Bi2Ca2LaSe8Y (Pnma) / ML-HSE06 with spin-orbit coupling where it matters, averaged at 300 K, over all directions / mean hole mass in HSE06: 0.67 mₑ
F6NaRb2Yb (Fm-3m) / ML-r2SCAN+rVV10 / hole mass: 23.0 m_e
KVO2(WO4)·3H2O (P2_1) / ML-DFT (r2SCAN) / hole mass: 19.4 m_e
Ba2InLuSe5 (Cmc2_1) / ML-r2SCAN+rVV10 / hole mass: 1.03 m_e
HfO6Se (Pnma) / ML-DFT (r2SCAN) / hole mass: 3.5 m_e
F3MoO2 (P2/m) / ML-r2SCAN+rVV10 / hole mass: 12.4 m_e
LiMg2AlS4 (Pmn21) / ML-r2SCAN+rVV10 / hole mass: 2.18 m_e
CH7N7O4 (P-1) / ML-r2SCAN+rVV10 / hole mass: 11.8 m_e
BeIr6Se13Zn3 (I-4) / ML-r2SCAN+rVV10, averaged at 300 K / mean hole mass: 1.37 mₑ
GeHf2O8Zr (I-42m) / ML-r2SCAN+rVV10 / hole mass: 2.47 m_e
Gd2Mg6Rb8S12Te (P1) / ML-r2SCAN+rVV10 / hole mass: 3.7 m_e
Gd3Bi5O12 (I-43m) / ML-r2SCAN+U / hole mass: 5.8 m_e
Bi2Cu3O8Pb2Sc (P1) / ML-DFT (r2SCAN) / hole mass: 2.18 m_e
Sn2Sr7(AsO4)6 (P-1) / ML-DFT (r2SCAN) / hole mass: 7.9 m_e
FrI6Ta (C2/c) / ML-r2SCAN+rVV10 / hole mass: 1.43 m_e
FrCsTcI5Cl (I4mm) / ML-r2SCAN+rVV10 / hole mass: 1.16 m_e